Estimated by a model fitted to DFT

With ML-DFT-HSE06, we obtain for vacancy-mediated Lu diffusion on the Be sublattice in wurtzite BeO (1- charge state) a migration barrier of 2.43 eV.